Machine-learning estimates, not calculations

HfSiO4 (I41/amd), S_O substitution beside P replacing a Si atom by estimated HSE06 (remark: shallow levels aren't counted) → E_C − ε(+3/+1) 6.16 eV
quartz-type GeO2, In occupying one Ge site as a nearest neighbour of Si substituting for Ge by ML-estimated HSE06 (remark: shallow levels aren't counted) → charge transition level (0/-1) below the conduction band minimum 4.09 eV
rutile SnO2, C in place of one O atom paired with a Mn_i interstitial by ML-predicted HSE06 (remark: shallow levels aren't counted) → charge transition level (+2/+1) below the conduction band minimum 0.96 eV
crystalline InGaZnO4, with Ga and Zn ordered in rows, B on Ga's site next to Li on Zn's site by estimated HSE06 (remark: shallow levels aren't counted) → transition level below conduction band (+1/0) 2.62 eV
c-In2O3, substitutional Mo on the In site directly beside the Ca_In substitutional defect by ML-estimated HSE06 (remark: shallow levels aren't counted) → charge transition level (+2/+1) below the conduction band minimum 0.58 eV
orthorhombic Si2N2O, Zn substituting for Si beside substitutional Ga on the N sublattice by ML-predicted HSE06 (remark: shallow levels aren't counted) → 0/-1 thermodynamic level below the CBM 4.09 eV
rutile TiO2, nearest-neighbour configuration of substitutional Al on the Ti site and one P atom in place of a host O atom by surrogate HSE06 (remark: shallow levels aren't counted) → distance of the +4/-2 level below the conduction band 1.15 eV
fluorite CeO2, B_Ce-Ca_Ce pair by ML-HSE06 (remark: shallow levels aren't counted) → +2/+1 level below the conduction band minimum 3.02 eV
bulk 2H-WSe2, B on W's site next to Fe on W's site by ML-estimated HSE06 (remark: shallow levels aren't counted) → -1/-2 level below the conduction band minimum 0.71 eV
SiGe, ordered as zinc blende (the real alloy is random), one F atom in place of a host Ge atom next to the Sb-on-Si substitution by ML-estimated HSE06 (remark: shallow levels aren't counted) → transition level below conduction band (0/-1) 0.08 eV
wurtzite ZnO (P63mc), C_O substitution paired with a hydrogen atom at an interstitial site by ML-predicted HSE06 (remark: shallow levels aren't counted) → ε(+3/+1) measured down from the conduction band edge 2.18 eV
baddeleyite (ZrO2), As_O-La_Zr pair by ML-HSE06 (remark: shallow levels aren't counted) → depth of the 0/-2 level below the CBM 2.39 eV
4H-SiC, Au on Si's site next to interstitial C by ML-HSE06 (remark: shallow levels aren't counted) → +1/0 transition level relative to the CBM (downward) 2.11 eV
C (Fd-3m), Pd_C-Si_C complex by ML-estimated HSE06 (remark: shallow levels aren't counted) → -1/-2 transition level relative to the CBM (downward) 1.07 eV
silicon, K occupying one Si site paired with an interstitial Li atom at nearest-neighbour distance by estimated HSE06 (remark: shallow levels aren't counted) → +2/+1 thermodynamic level below the CBM 0.96 eV
h-BN (P63/mmc), As_B-F_N complex by surrogate HSE06 (remark: shallow levels aren't counted) → CBM-referenced depth of ε(+2/+1) 3.53 eV
wurtzite GaN, complex of phosphorus in place of one nitrogen atom and tungsten at a gallium site by ML-HSE06 (remark: shallow levels aren't counted) → transition level below conduction band (+1/0) 0.39 eV
beta-Ga2O3, nearest-neighbour configuration of a single Si atom replacing Ga and substitutional Ca on the Ga site by surrogate HSE06 (remark: shallow levels aren't counted) → depth of the +1/0 level below the CBM 3.65 eV
cubic Sc2O3 (Ia-3), lanthanum atom occupying a scandium site next to a vacant oxygen site by ML-HSE06 (remark: shallow levels aren't counted) → 0/-1 thermodynamic level below the CBM 0.42 eV
wurtzite AlN, substitutional Li on the Al sublattice next to Nb in place of one Al atom by surrogate HSE06 (remark: shallow levels aren't counted) → depth of the 0/-1 level below the CBM 1.57 eV
2H-WS2 (P63/mmc), 1NN complex of a single Ta atom replacing W with an interstitial Cr atom by ML-predicted HSE06 (remark: shallow levels aren't counted) → charge transition level (+1/0) below the conduction band minimum 0.36 eV
α-Al2O3, lithium on the aluminum site beside carbon substituting for aluminum by surrogate HSE06 (remark: shallow levels aren't counted) → transition level below conduction band (-5/-7) 0.2 eV
zinc-blende GaSb, single Fe interstitial paired with the Sr_Ga substitutional defect at nearest-neighbour distance by ML-estimated HSE06 (remark: shallow levels aren't counted) → distance of the 0/-1 level below the conduction band 0.26 eV
hexagonal La2O3, F replacing an O atom paired with W at a La site by estimated HSE06 (remark: shallow levels aren't counted) → energy of the -2/-3 transition below the conduction band bottom 0.36 eV
α-quartz SiO2, complex of nitrogen at an oxygen site and interstitial copper by ML-estimated HSE06 (remark: shallow levels aren't counted) → E_C − ε(0/-2) 0.8 eV
polar orthorhombic HfO2, interstitial H next to interstitial Li by ML-HSE06 (remark: shallow levels aren't counted) → +2/0 transition level relative to the CBM (downward) 2.26 eV